{"formula": "triclinic Bi3SnRb6K2P", "sg": "P-1", "xc": "ML-r2SCAN+rVV10", "r2SCAN-BTE orientationally averaged lattice thermal conductivity at room temperature in the isotopically pure limit [W/m-K]": 0.31}
{"formula": "tetragonal PdSc2BaO5", "sg": "P4/mbm", "case": "at 300 kelvin", "xc": "ML-DFT (r2SCAN)", "isotope-pure lattice thermal conductivity (LTC) [W/m-K]": 4}
{"formula": "tetragonal MoNbMnO6", "sg": "P42nm", "case": "at 300 kelvin", "xc": "ML-r2SCAN+U", "isotope-pure lattice thermal conductivity (LTC) [W/m-K]": 4}
{"formula": "monoclinic ordered Cd0.2Zn0.8O", "sg": "P21", "case": "at 300 kelvin", "xc": "ML-DFT (r2SCAN)", "isotope-pure lattice thermal conductivity (LTC) [W/m-K]": 13}
{"formula": "CsZnBr3", "sg": "Pm-3m", "case": "at 300 K", "xc": "ML-DFT (r2SCAN)", "isotope-pure lattice thermal conductivity (LTC) [W/m-K]": 1.0}
{"formula": "cubic La2YO4Cl", "sg": "I-43m", "case": "at 300 kelvin", "xc": "ML-DFT (r2SCAN)", "isotope-pure lattice thermal conductivity (LTC) [W/m-K]": 4}
{"formula": "tetragonal BiCuCoGdSe2O2", "sg": "P4/nmm", "case": "temperature: 300", "xc": "ML-DFT (r2SCAN)", "r2SCAN-BTE orientationally averaged lattice thermal conductivity at room temperature in the isotopically pure limit [W/m-K]": 2.0}
{"formula": "orthorhombic Ga2GeO4F2", "sg": "Pnma", "case": "at 300 kelvin", "xc": "ML-DFT (r2SCAN)", "isotope-pure lattice thermal conductivity (LTC) [W/m-K]": 12}